# Machine-learning estimates

Calculations on trigonal Th3GaRu2Pt (space group P-3) with ML-r2SCAN yield a charge-current spin polarization P_j of 0 %.
With ML-r2SCAN, we obtain for tetragonal Zr3CoIr2 (space group P4/mmm) a charge-current spin polarization P_j of 14 %.